# Surrogate-model predictions

Calculations on Sb11S18 (P1) with ML-r2SCAN+rVV10 yield a resistivity–mean free path product along the worst axis of 377 ×10⁻¹⁶ Ω m².

Calculations on LuPd2Ge2 (I4/mmm) with ML-r²SCAN yield a resistivity–mean free path product along the worst axis of 15.3 ×10⁻¹⁶ Ω m².

Calculations on YMn5Zn7 (Imm2) with ML-r²SCAN yield a resistivity–mean free path product along the worst axis of 43.8 ×10⁻¹⁶ Ω m².

With ML-r²SCAN, we obtain for Ta3Nb2VZn2Ge2 (P1) a resistivity–mean free path product along the worst axis of 35.5 ×10⁻¹⁶ Ω m².

With ML-r²SCAN, we obtain for ZrTa2Ga (Cmcm) a resistivity–mean free path product along the worst axis of 25.3 ×10⁻¹⁶ Ω m².

With ML-r²SCAN, we obtain for Sc2TaNbGa4 (P4/mmm) a resistivity–mean free path product along the worst axis of 20.6 ×10⁻¹⁶ Ω m².

Calculations on La12Pd5Sn (Immm) with ML-r²SCAN yield a resistivity–mean free path product along the worst axis of 36.7 ×10⁻¹⁶ Ω m².

Calculations on SrAgBi (P-1) with ML-r2SCAN+rVV10 yield a resistivity–mean free path product along the worst axis of 640 ×10⁻¹⁶ Ω m².